Machine-learning estimates, not calculations

We ran ML-estimated HSE06 on Al on Hf's site next to Fe on Hf's site in baddeleyite-type HfO2 (remark: shallow levels aren't counted) and found that its transition level for 0/-1 relative to the VBM is 1.14 eV. We ran ML-HSE06 on carbon in place of one nitrogen atom next to an iron atom at an interstitial site in wurtzite GaN and found that its Fermi-level-dependent binding energy at mid-gap is 1.2 eV.